Machine-learning estimates for known or invented materials.

ScAlTeO6 (0001) in P312, No. 149 by ML-DFT (r2SCAN) => surface energy 1.41 J/m^2
NaAmW2O8 in I-4, No. 82 by ML-DFT (r2SCAN) => bulk modulus B_0 77 GPa
amorphous Si65Mg25Al10 oxide by ML-DFT (r2SCAN) (remark: a learned potential made the glass) => static dielectric constant ε_0 5.60
glassy Ta21B5.9Si4O69.2 by ML-r2SCAN+rVV10 (remark: a learned potential made the glass) => formation energy per atom (E_form) -2.92 eV atom⁻¹
BaMg2Hf6 in Immm by ML-DFT (r2SCAN) => predicted bandgap energy 0.00 eV
FrRbSb3 in Fmmm, at 300 K by ML-r2SCAN+rVV10 => isotope-pure lattice thermal conductivity (LTC) 0.34 W/m-K
LaCu5Si in P-6m2, No. 187 by ML-DFT (r2SCAN) => bulk resistivity at room temperature 23.7 μΩ cm
glassy Ti31.1Li3.7Sr1.8O58.3N5.1 by ML-r2SCAN with HSE06's shift (remark: a learned potential made the glass; this method failed a lab check) => predicted Tauc band gap 3.71 eV
glassy Mg32.6B14O53.5 by ML-r2SCAN+rVV10 (remark: a learned potential made the glass) => elastic modulus 107 GPa
amorphous Al62Cu21Pb17 oxide by ML-DFT (r2SCAN) (remark: a learned potential made the glass) => static dielectric constant ε_0 11.4
In3Cu4Ga in I4/mmm, No. 139 by ML-DFT (r2SCAN) => ω_p 7.71 eV
I4/mcm W5Si3(100) on Ima2 Ca2Al2O5(110) by ML-r2SCAN+rVV10 with HSE06 band edges (remark: this method failed a lab check) => barrier height Φ_Bn 2.48 eV
Ca4O(PO4)2 in P31m, No. 157 by ML-DFT (r2SCAN) => ε_∞ (r2SCAN) 2.73
Sc4As3S in Cmmm by ML-DFT (r2SCAN) => bulk resistivity at room temperature 16.7 μΩ cm
BaSn0.25Ti0.75O3/K0.5Na0.5TaO3 heterojunction on a (001) Ca0.5Pb0.5HfO3 substrate by an ML model of a dielectric-dependent hybrid + spin-orbit coupling (remark: this method failed a lab check) => valence-band edge of BaSn0.25Ti0.75O3 above that of K0.5Na0.5TaO3 0.04 eV
CsW2O6 in P-31m by ML-r2SCAN+rVV10 => formation energy per atom -2.34 eV atom⁻¹